Table 1. Selected properties of TaMnS3. ML-estimated work function: 4.7 eV